# A fitted model's guesses for real and hypothetical materials (not first-principles results)

Formula, Symmetry, Method, r2SCAN-calculated gap including spin-orbit effects [eV]
calcium indium oxide Ca3In2O6, "I4/mmm, No. 139", ML-r2SCAN + SOC, 1.65
strontium bismuth titanium oxide SrBi2TiO6, "C2/c, No. 15", ML-r2SCAN + SOC, 3.04